ML-r²SCAN gives Si7Al3 [C2/m] a B0 of 86 GPa.
ML-r²SCAN predicts that amorphous Zr38Al37B25 (remark: a learned potential made the glass) has an energy of formation from the elements of -0.35 eV per atom.
ML-r2SCAN+rVV10 gives amorphous Zr47Ti42Si11 oxide (remark: a learned potential made the glass) an energy of formation from the elements of -3.43 eV per atom.
ML-r²SCAN gives an amorphous SiO2/HfO2 gate stack with 75% V–25% Hg oxide dipole layer (remark: a learned potential made the glass; this method failed a lab check; the HfO2 is largely crystalline) a gate threshold voltage shift of -0.451 V.
ML-r²SCAN gives Zn8Al [Fmmm, No. 69] a plasma frequency of 9.54 eV.
ML-HSE06 predicts that SrBeScBO5(20-1) [Cm, No. 8] (from the bulk band edges) has an ionization potential of 6.59 eV.
ML-r2SCAN+rVV10 gives the single-layer HfSe2/HfN(100) interface a work of adhesion W_adh for rigid separation of 1.63 J m-2.
ML-r²SCAN predicts that Te2O3 [Pnma, No. 62] has a direction-averaged phonon thermal conductivity of the isotopically pure crystal at 300 K from the Boltzmann transport equation with r2SCAN of 1.71 W/mK.
ML-r2SCAN, quasi-harmonic to first order predicts that W5InB18 [P3m1] has a mean linear thermal expansion coefficient at 300 K from r2SCAN of 4.7 ×10⁻⁶ K⁻¹.
ML-r²SCAN predicts that crystalline Tc3Ta on top of a-HfO2 (remark: a learned potential made the glass; this method failed a lab check) has a WF_eff of 4.12 eV.
ML-HSE06 gives KLuMgTe3 [Cmcm, No. 63] an estimated E_gap of 2.37 eV.
ML-r2SCAN+rVV10 with HSE06 band edges predicts that trigonal Co2AlSi2(01-11)/trigonal Si3N4(10-10) (remark: this method failed a lab check) has an n-type Schottky barrier height of 3.96 eV.
ML-DD-RSH-CAM predicts that ScGa7WN26 [P2_1, No. 4] has an estimated E_gap of 3.61 eV.
ML-DD-r2SCANH with spin-orbit coupling predicts that SrSmInSeS3 [Pnma, No. 62] (remark: 4f levels left out) has an estimated E_gap of 2.83 eV.
ML-r2SCAN+rVV10 gives a pair of Ga_As and As_Ga antisite defects in BeGa2SiAs4 [I-42m, No. 121] (charge: 0) a formation energy of a close antisite pair of 2.25 eV.
ML-DD-RSH-CAM gives V(N) in SrGeN2 [R-3m, No. 166] (remark: further charges may be stable) an acceptor level (−1/0) above Ev of 2.58 eV.